A fitted model's guesses for known or invented materials (not first-principles results).

Compound, Space group, Case, Method, Remark, Result
orthorhombic F12 Sb2 Sr1, "Ima2, no. 46", -, ML-r²SCAN and r²SCAN+rVV10, -, electronic permittivity 2.06
hexagonal cesium tin zirconium oxide Cs2SnZr3O9, "P63/m, no. 176", -, ML-hybrid DFT (HSE06), -, estimated band gap 5.49 eV
rhombohedral elemental bismuth, "R-3m, no. 166", dilute La impurity, ML-r²SCAN+rVV10, -, heat of solution from its element -1.31 eV
interface between amorphous NbTaO5 and SiGe, -, -, ML-r²SCAN with hybrid band edges, a learned potential made the glass; this method failed a lab check, electron barrier 0.58 eV